Approximate values from a learned model (not calculations).

With ML-r²SCAN+rVV10, we obtain for rhombohedral As8Se3 in R-3m a real part of the relative permittivity at 633 nm of 19.3. Calculations on Mg2Pd3Au in Cmmm with ML-DFT-r2SCAN yield a real part of the relative permittivity at 633 nm of -7.6. Calculations on orthorhombic Nd2Co3Ga9 in Cmcm with ML-DFT-r2SCAN yield a real part of the relative permittivity at 633 nm of 12.2. Calculations on hexagonal Zr3Hf in P6_3/mmc with ML-DFT-r2SCAN yield a real part of the relative permittivity at 633 nm of 0.2.